Machine-learning estimates, not calculations

When B substituting for Al next to Ta on the Al sublattice in θ-Al2O3 is calculated with ML-predicted HSE06 (remark: shallow levels aren't counted), the transition level above valence band (0/-1) is 6.25 eV. When the N_O-V_Hf pair in monoclinic HfO2 is calculated with estimated HSE06 (remark: shallow levels aren't counted), the +1/-2 charge-state transition energy above the VBM is 2.68 eV.